Learned estimates of DFT results for real and hypothetical materials

La5PdSe4 (I4/mmm, No. 139)
functional: ML-r2SCAN meta-GGA
bulk modulus: 70 GPa

amorphous tantalum-germanium-arsenic-tellurium-selenium (17 at.% Ta, 21 at.% Ge, 34 at.% As, 18 at.% Te and 10 at.% Se)
functional: an ML model of a learned potential
density: 5.33 g/cc

Ce2O2BrCl (P-31m)
functional: ML-r2SCAN meta-GGA
predicted energy gap: 0.62 eV

two-layer SnCr2S4 slab
functional: ML-r2SCAN+rVV10
remark: this method failed a lab check
separation work: 0.401 J/m^2

β-Al0.75In0.25GaO3–β-Al0.5In0.25Ga1.25O3 heterointerface, (010) orientation, at the in-plane lattice constant of β-Al0.75Ga1.25O3
functional: an ML model of a dielectric-dependent hybrid with spin–orbit coupling
remark: this method failed a lab check
CBM of β-Al0.5In0.25Ga1.25O3 relative to β-Al0.75In0.25GaO3: -0.30 eV

crystalline HfCaN2/a-HfO2
functional: ML-r2SCAN meta-GGA
remark: a learned potential made the glass; this method failed a lab check
EWF: 3.81 eV

monolayer HfS2 on AuIn2(111)
functional: ML-r2SCAN+rVV10 with HSE06 band edges
remark: this method failed a lab check
ΦBn: 0.28 eV

Ag5Al3Cu2V10 (P3, No. 143)
functional: ML-r2SCAN meta-GGA
heat of formation: -0.02 eV per atom

AgMnFeO4 (Imma)
functional: ML-r2SCAN+U and HSE06
high-frequency dielectric constant: 6.43

NbSi2 on Ga2AsSb(001)
functional: ML-r2SCAN meta-GGA
interface energy E_int: 1.46 J/m^2

H in Cu at 500 K
functional: ML-r2SCAN meta-GGA
free energy change per solute atom on segregation from the bulk to grain boundaries: -0.22 eV

Ni2O9SnYbZr (P-1, No. 2)
functional: ML-r2SCAN+U
hole eff. mass: 2.27 m₀

(0001) Al5Ba3 surface (P63/mmc, No. 194)
functional: ML-GGA-PBEsol
work function Φ: 2.18 eV

InMgNP4 (P21, No. 4), temperature: 300
functional: ML-r2SCAN meta-GGA
Tr(κL)/3 of the isotopically pure material at 300 K (BTE, r2SCAN functional): 5.6 W/m·K

chromium (Im-3m, No. 229), Cu at infinite dilution
functional: ML-r2SCAN meta-GGA
dissolution energy from the elemental solute: 0.90 eV

(001) AuHfNb surface (P4/nmm, No. 129)
functional: ML-r2SCAN meta-GGA
work function Φ: 4.72 eV

GeZn3 (Pm-3m), (310) surface
functional: ML-r2SCAN meta-GGA
γ_surf: 0.50 J/m^2

MgO9Ta4 (P4/n, No. 85)
functional: ML-r2SCAN+U
hole eff. mass: 4.5 m₀

orthorhombic Ru5Si3(010) on top of rhombohedral CdCN2(01-12)
functional: ML-r2SCAN+rVV10 with HSE06 band edges
remark: this method failed a lab check
ΦBn: 1.87 eV

(1-20) CsRbRuS3 surface (P-1, No. 2)
functional: ML-r2SCAN meta-GGA
γ_surf: 0.19 J/m^2

a-Rh0.9Ti0.1O1.55/GaN heterojunction
functional: ML-r2SCAN with hybrid band edges
remark: a learned potential made the glass; this method failed a lab check
electron tunneling barrier: 0.56 eV

Bi2InO6Sc (Fdd2, No. 43)
functional: ML-GGA-PBEsol
G-modulus: 43.0 GPa

Cu2LiTe3 (C2/m, No. 12)
functional: ML-r2SCAN+rVV10
free-carrier plasma frequency: 3.55 eV

IrRe/a-Al2O3
functional: ML-r2SCAN meta-GGA
remark: a learned potential made the glass
work of adhesion Wad for rigid separation: 1.79 J/m^2